compound; space group; functional; electron DOS effective mass [m_e]
Sc₅AgS₈; I4̄, no. 82; ML-r2SCAN; 2.2
Mg(BF4)F; C2/c; ML-r2SCAN+rVV10; 0.7
LiPSe₄; P1̄, no. 2; ML-r2SCAN+rVV10; 1.8
CoHfF6; R-3m; ML-r2SCAN+U; 24
NaMn₃Cl₇; C2/m, no. 12; ML-r2SCAN+rVV10; 5
RbLiTiF₆; P312, no. 149; ML-r2SCAN; 36
RhSBr; F-43m; ML-r2SCAN; 1.2
LiMg₂TcN₄; Pmn2₁, no. 31; ML-r2SCAN; 4
HgMn₃Cl₈; R3̄m, no. 166; ML-r2SCAN+U+rVV10; 0.6
Sn₂Ge₂Cl₇F; Cmmm, no. 65; ML-r2SCAN+rVV10; 1.1
Rb₂HgF₆; P3̄m1, no. 164; ML-r2SCAN; 10
CeGaO₃; Imma, no. 74; ML-r2SCAN+U; 5
La2Th2UO10; R-3m; ML-r2SCAN; 13
SrAlF5; P21/c; ML-r2SCAN; 0.6
Si₂Sn₄Ge₂Te₈S₃; Pc, no. 7; ML-r2SCAN+rVV10; 0.8
Cs3MnCr3O8; R-3m; ML-r2SCAN+U; 2.7
AlRuCl₄; P2₁/c, no. 14; ML-r2SCAN; 10
Mg3Ge6P8; P4332; ML-r2SCAN; 1.9
C₂₁H₄₈N₃RbZn; P1, no. 1; ML-r2SCAN+rVV10; 1.1
Na₂MgZnF₆; P2₁/c, no. 14; ML-r2SCAN+U; 0.5
Ba₂Sb₃; P2₁/c, no. 14; ML-r2SCAN+rVV10; 1.3
CuTl₃(VO₄)₆; R3, no. 146; ML-r2SCAN; 14
KAg₂Cl₃; Immm, no. 71; ML-r2SCAN+rVV10; 0.4
CsWH2Cl8; P-1; ML-r2SCAN+U+rVV10; 5
Cs₄Hg₃F₁₀; I4/mmm, no. 139; ML-r2SCAN; 0.6
K₄BaV₂Se₈; Ibam, no. 72; ML-r2SCAN+rVV10; 4
HfScVO4; C2/m; ML-r2SCAN+U; 3
LiMgInF₆; P4₂nm, no. 102; ML-r2SCAN; 0.6
Tl₅PaSe₅; P2₁/c, no. 14; ML-r2SCAN+rVV10; 9
Li₂Mn₃(As₂O₇)₂; P2₁/c, no. 14; ML-r2SCAN+U; 0.4
MgSc2GaZrN5; P3m1; ML-r2SCAN; 1.0
Li₄Mn₃Zn(PO₄)₄; Pm, no. 6; ML-r2SCAN+U; 0.5